Bi2Sc2BaS [#123]; ML-r2SCAN+rVV10; shear modulus: 28 GPa
monoclinic Al2O3(100)/rhombohedral ScBO3(10-14) heterostructure; ML-r2SCAN+rVV10 with HSE06 band edges; valence band discontinuity ΔE_v (positive if higher in the film): 0.4 eV
CaSiO3 [#221], (111)-oriented surface; ML-r2SCAN; ionisation energy: 6.2 eV
Bi(0001)/Sr-terminated SrHfO3(101); ML-r2SCAN+rVV10 with HSE06 band edges; Φ_Bn: 3.5 eV